Formula & Space group & Method & Remark & Highest Γ-point phonon frequency [cm^-1] \\
\hline
K7MgAu7Br30 & #62 & ML-r2SCAN+rVV10 & without LO-TO splitting & 277 \\
AgCuGa2Se4 & #15 & ML-r2SCAN+rVV10 & without LO-TO splitting & 260 \\
SbAsSe3 & #62 & ML-r2SCAN+rVV10 & without LO-TO splitting & 241 \\
LaHf3F15 & #160 & ML-DFT (r2SCAN) & without LO-TO splitting & 644 \\
CaPuF6 & #166 & ML-r2SCAN+U & without LO-TO splitting & 535 \\
Sb10Se3 & #166 & ML-r2SCAN+rVV10 & without LO-TO splitting & 185 \\
TiSe5 & #63 & ML-r2SCAN+rVV10 & without LO-TO splitting & 344 \\
AgSrP & F-43m & ML-r2SCAN0 & without LO-TO splitting & 202 \\
Mn2Fe3Al3 & Immm & ML-DFT (r2SCAN) & without LO-TO splitting & 376 \\
Bi2NiGeO6 & #146 & ML-r2SCAN+U & without LO-TO splitting & 667 \\
Ti6Al7Re2 & #63 & ML-DFT (r2SCAN) & without LO-TO splitting & 435 \\
MgCd2Se2O & Cmc21 & ML-DFT (r2SCAN) & without LO-TO splitting & 507 \\
Sb2S3 & #167 & ML-DFT (r2SCAN) & without LO-TO splitting & 291 \\
Sr2LaNb5N2O10 & #2 & ML-r2SCANh & without LO-TO splitting & 791 \\
Sc2SnS4 & #12 & ML-r2SCAN+rVV10 & without LO-TO splitting & 337 \\
Mg2ZnBi2 & Ibam & ML-r2SCAN+rVV10 & without LO-TO splitting & 224 \\
Rb2GeTe2Se & #36 & ML-DFT (r2SCAN) & without LO-TO splitting & 270 \\
GaS & #166 & ML-r2SCAN+rVV10 & without LO-TO splitting & 370 \\
ZnPdF6 & #62 & ML-r2SCAN+U & without LO-TO splitting & 636 \\
LaZrCo3Ir & #162 & ML-DFT (r2SCAN) & without LO-TO splitting & 270 \\
KLa2IrO6 & #15 & ML-DFT (r2SCAN) & without LO-TO splitting & 705 \\
Rb3YNb2O8 & #164 & ML-hybrid DFT (HSE06) & without LO-TO splitting & 939 \\
ZrSiSnPtSe6 & #163 & ML-r2SCAN+rVV10 & without LO-TO splitting & 463 \\
Ba2La2TiNb2O12 & #148 & ML-DFT (r2SCAN) & without LO-TO splitting & 800 \\